ML estimates for known or invented materials (not simulated directly).

ML-r²SCAN+rVV10 with HSE06 band edges gives the O self-interstitial in cubic K3OI in Pm-3m, No. 221 (remark: further charges may be stable) an ε(0/−) − Ev of 1.82 eV.
ML-HSE predicts that non-crystalline Si0.53Sr0.24Mg0.23O1.094N0.291 (remark: a learned potential made the glass) has a predicted electronic gap counting tail states of 4.29 eV.